# Values estimated by a neural network for known or invented materials (not simulated directly)

Q: What does ML-r2SCAN meta-GGA give for a-Ge31As38Se31 (remark: a learned potential made the glass)?
A: The static dielectric constant is 15.6.

Task: estimate the ML-r2SCAN meta-GGA result for amorphous 68.4SiO2–19.1Nb2O5–12.5B2O3 (mol%) (remark: a learned potential made the glass).
Answer: static dielectric constant 6.51

Task: estimate the ML-r2SCAN meta-GGA result for a-C43Al27B14N16 (2.866 g/cm3) (remark: a learned potential made the glass).
Answer: static dielectric constant 12.4

Task: estimate the ML-r2SCAN meta-GGA result for amorphous 53BaO–17TiO2–16SiO2–14HfO2 (mol%) (remark: a learned potential made the glass).
Answer: static dielectric constant 13.9